Output of a DFT surrogate for possibly hypothetical materials (not calculations):

| Crystal | Symmetry | Theory | Electron density of states mass [m_e] |
|---|---|---|---|
| UCoRbSe$_3$ | #63 | ML-DFT (r2SCAN) | 4.3 |
| SrCo(SO4)2 | R-3 | ML-r²SCAN+U | 20.8 |
| Cs$_2$BaFeZn$_6$N$_6$ | #225 | ML-DFT (r2SCAN) | 1.10 |
| Rb2Li2TiS6 | R-3m | ML-r²SCAN+rVV10 | 4.1 |
| K2HfS3 | Cmmm | ML-r²SCAN+rVV10 | 1.43 |
| LaCa$_2$KSe$_4$ | #10 | ML-r²SCAN+rVV10 | 0.83 |
| GaNp$_2$NaCs$_4$Se$_9$ | #2 | ML-r²SCAN+rVV10 | 7.3 |
| Ag$_5$YPb$_2$S$_6$ | #12 | ML-DFT (r2SCAN) | 0.74 |
| C$_{18}$H$_{22}$Br$_4$N$_{10}$O$_3$Re$_2$ | #12 | ML-r²SCAN+rVV10 | 11.1 |
| MoBr4 | P63mc | ML-r²SCAN+rVV10 | 5.4 |
| GaIn$_2$SeO$_2$F$_3$ | #14 | ML-r²SCAN+rVV10 | 0.35 |
| Y$_3$SbO$_7$ | #63 | ML-DFT (r2SCAN) | 0.54 |
| orthorhombic Ba₂O₄Th | Pbam | ML-DFT (r2SCAN) | 0.60 |
| C17H13Br3O | P-1 | ML-r²SCAN+rVV10 | 5.7 |
| HfIn$_5$O$_{12}$ | #2 | ML-r²SCAN+U+rVV10 | 5.5 |
| NbOAt$_2$ | #12 | ML-r²SCAN+rVV10 | 1.65 |
| Pb$_4$CdYK$_8$Fr$_2$Cl$_{22}$ | #14 | ML-r²SCAN+rVV10 | 3.1 |
| CrFe$_5$O$_{12}$ | #2 | ML-r²SCAN+U+rVV10 | 8.2 |
| Ba$_4$Sb$_2$S | #64 | ML-r²SCAN+rVV10 | 0.51 |
| Si$_7$H$_{10}$CuBr$_2$O$_6$ | #2 | ML-r²SCAN+rVV10 | 6.2 |
| Eu$_3$CaBa$_2$Br$_{12}$ | #139 | ML-r²SCAN+rVV10 | 0.57 |
| Hg$_{14}$GaAs$_7$P$_7$O$_{50}$ | #2 | ML-DFT (r2SCAN) | 0.74 |
| ZnBa$_5$N$_4$ | #14 | ML-DFT (r2SCAN) | 0.80 |
| Fe$_2$InTe$_2$N$_4$O$_{20}$ | #216 | ML-r²SCAN+U | 8.4 |
| NaYSn2Br8 | P2/m | ML-r²SCAN+rVV10 | 1.49 |
| FeCuRaF$_7$ | #9 | ML-r²SCAN+U | 19.2 |
| Rb2TiTe3O12 | R-3m | ML-DFT (r2SCAN) | 0.64 |
| K2CdMgBi2 | P-4m2 | ML-r²SCAN+rVV10 | 0.074 |
| MoTiCa$_2$O$_6$ | #139 | ML-r²SCAN+U | 1.64 |
| CuLa$_2$KS$_4$ | #35 | ML-DFT (r2SCAN) | 1.07 |
| SnNiF6 | R-3m | ML-DFT (r2SCAN) | 0.58 |
| cupric hydrogen phosphate | #148 | ML-DFT (r2SCAN) | 20.7 |